* Nb3Te on GaN(000-1): ML-r²SCAN interface energy 0.57 J/m²
* LaAsOSe₂ in C2/m, No. 12: ML-HSE06+D3 static permittivity 26.8
* β-AlIn0.5Ga0.5O3/β-Al1.5Ga0.5O3 on β-Ga2O3(001): an ML model of a dielectric-dependent hybrid+SOC (remark: this method failed a lab check) electron barrier from the first layer into the second 1.12 eV
* LiCuHgHfO₄ in P2/m, No. 10, point defect Ni_Cu: an ML model of the study of a defect (r2SCAN, against HSE06's band edges) (remark: further charges may be stable) defect's formation energy in mid-gap, under the growth that favours it 1.39 eV
* Sr₁₂In₂Ga₁₄Sn₃ in C2/m, No. 12: ML-r²SCAN plasma frequency 1.95 eV
* MgMnS₂ in P4̄m2, No. 115, point defect Sᵢ: ML-r2SCAN with HSE06 band edges (remark: further charges may be stable) transition level above valence band (+1/0) 0.53 eV
* Si-Al-O-N glass (cation ratio Si:Al = 75:25, N/(N+O) = 0.42): ML-r2SCAN+rVV10 (remark: a learned potential made the glass) formation energy -2.13 eV/atom
* corundum-type In₂O₃(011̄2)–Fe(110) interface: ML-r2SCAN+rVV10 (remark: this method failed a lab check) work of separation 2.49 J/m²